Estimated by a model fitted to DFT

## alpha-quartz SiO2 [P3221], interstitial N next to interstitial Na
ML-HSE06 results
remark: shallow levels aren't counted
energy of the 0/-2 transition below the conduction band bottom: 0.22 eV

## rock-salt TiC, substitutional H on the Ti sublattice diffusing with a Ti vacancy
ML-estimated r2SCAN results
hopping barrier for long-range diffusion: 3.03 eV